Please note that all values here are machine-learned estimates of the indicated method's results, not actual calculations or measurements. Some random noise has been added.

Our estimated hybrid DFT (HSE06) estimate of the binding energy E_b (neutral pair from neutral constituents, positive if bound) for the Y_Sc–Ti_i center in C-type scandium oxide is 0.5 eV.
The estimated hybrid DFT (HSE06) data give the binding energy (positive if they attract) (between neutral defects) for the Li–Be complex (Li_i–Be_Si) in zinc-blende SiGe (F-43m, chemically ordered alloy) as about 1.4 eV.
With exchange and correlation described by estimated hybrid DFT (HSE06), the pairing energy (energy cost of separating the pair) for neutral pair from neutral constituents for Ag on Si's site next to Au on Ge's site in zinc-blende SiGe (F-43m, an ordered alloy) is 0.80 eV.
According to estimated DFT (r2SCAN), the best-site segregation energy for an extra Ru atom between lattice sites in the interfacial region of HfZn2 (relaxed from COD 7221109)/Si(110) (remark: an idealized interface) equals about -3.4 eV.
Turning to Ga(010) deposited over 6.3e14 F atoms per square centimetre on CoSi(001) (remark: not checked against measurements), the estimated DFT (r2SCAN) film-substrate work of separation (including relaxation, with the impurity remaining on the surface where it is more stable) amounts to 1.38 J/m^2.
Note on an overlayer of Pb(001) on Si-ended Mo3Si(110) with H impurities at 3.5e14 cm⁻² at the buried interface (remark: not checked against measurements): relaxed work of separation with estimated DFT (r2SCAN) is about 0.8 J/m^2.
Next is a vacancy with two S and one Te on neighbouring lattice sites in Si, where estimated hybrid DFT (HSE06) puts the total binding energy (fully separated minus clustered, neutral charge states throughout) at 8.5 eV.
For the Os(0001)/Ni2Si(210) boundary decorated with N at a dose of 1.2e15 cm^-2 (remark: this method has passed no lab check, and failed one on pairs that react), we find the estimated r2SCAN+rVV10 relaxed adhesion energy (work per area to split the interface, minimized over which surface keeps the impurity) to be 2.5 J/m^2.
Within the estimated hybrid DFT (HSE06) approximation, the trapping energy (energy released when the neutral cluster binds one more neutral interstitial) for the complex formed when a single C interstitial joins a dopant-vacancy complex of composition Al2V in diamond-cubic Ge (Fd-3m) takes the value 5.4 eV.
Entry for Se on O's site next to interstitial Cl in HfSiO4 (I41/amd): estimated hybrid DFT (HSE06) E_bind for neutral defects (> 0 is attractive) = 1.8 eV.
System: substitutional Sn at the buried interface of Y2Au (relaxed from COD 2018284)-covered Si(001) (remark: an idealized interface); functional: estimated DFT (r2SCAN); segregation energy (best interface site versus semiconductor bulk, negative values favour pile-up): -0.6 eV.
The entry for the (Hᵢ–As_Se) defect complex in 2H-WSe₂ records the estimated hybrid DFT (HSE06) binding energy for neutral pair from neutral constituents (energy released on pairing) as 1.73 eV.
Within estimated hybrid DFT (HSE06), the binding energy Eb for neutral pair from neutral constituents (energy released on pairing) for a C_O-In_Ge pair in quartz-type GeO2 comes to 2.68 eV.
The short answer is that the estimated hybrid DFT (HSE06) neutral-pair binding energy (positive when the pair is more stable than its separate neutral parts) for an added Li atom on top of the layer and an adsorbed Cr atom in adjacent positions in the 1L-MoS2 lattice is 1.6 eV.
